FeHf₂ (space group I4/mmm, #139) by ML-r²SCAN => absorptive part of the interband relative permittivity at 0.75 eV 34
InAu₅Ag₄ (space group P4/mmm, #123) by ML-r²SCAN => absorptive part of the interband relative permittivity at 0.5 eV 91
Zn₉Ta₂La (space group R3̄m, #166) by ML-r²SCAN (remark: probably metallic, and in good metals electrons carry most of the heat) => minimal lattice thermal conductivity (k_min) 0.9 W m-1 K-1
Cd₁₀Mn₅MgP₈O₃₈ (space group Ccc2, #37) by ML-r2SCAN+U shifted to the HSE06 gap => linear absorption coefficient (direct transitions, 589 nm) 0 per μm
Mg3TiO5 (space group Pbam) by ML-DD-r2SCANH with spin-orbit coupling => smallest vertical gap relative to the band gap Eg, both from DD-r2SCANH 0.03 eV
CaLaY2Hf4 (space group P2/m) by ML-r2SCAN+rVV10 => reflectance at a wavelength of 450 nm 53 %
Nb₄BaTe₈ (space group R3̄m, #166) by ML-r2SCAN+rVV10 => absorptive part of the interband relative permittivity at 0.5 eV 18
BaZnP₂O₇ (barium zinc pyrophosphate) (space group P1̄, #2) by ML-r²SCAN => spacing of the two lowest CBs 1.2 eV
Au₂CaF₈ (space group P4/mcc, #124) by ML-r²SCAN => effective mass of electrons along the crystallographic c axis 1.4 m0
Bi₃Co₆Ga₆Tl₃Mg₅ (space group Cm, #8) by ML-r²SCAN => absorptive part of the interband relative permittivity at 1.25 eV 33
Zn2Al5 (space group C2/c) by ML-r²SCAN => crystal density 4.0 g/cc
Mn₂Zn₃Cd₃CuLu₂K₃S₁₃ (space group Cm, #8) by ML-r²SCAN => crystal density 4.2 g/cc